{"compound": "Fm-3m InTe(100) on I-42d AgInS2(110)", "method": "ML-r2SCAN+rVV10", "remark": "this method failed a lab check", "interface separation energy [J/m^2]": 0.55}
{"compound": "Fd-3m C (100)/4H SiC (0001)A stack", "method": "ML-r2SCAN+rVV10", "remark": "this method failed a lab check", "interface separation energy [J/m^2]": 5.53}
{"compound": "Fm-3m LaSe (100)/Fd-3m C (100) stack", "method": "ML-r2SCAN+rVV10", "remark": "this method failed a lab check", "interface separation energy [J/m^2]": 2.67}
{"compound": "P6_3/mmc AuSn (10-11)/Pnnm PtGe2 (101) stack", "method": "ML-r2SCAN+rVV10", "remark": "this method failed a lab check", "interface separation energy [J/m^2]": 1.85}